Predictions of a model fitted to DFT (not first-principles results):

Task: estimate the ML-r2SCAN result for diruthenium trisilicide (Ru2Si3) in P-4c2 (for T = 300 K).
Answer: median lifetime of the phonons responsible for heat conduction 6.3 ps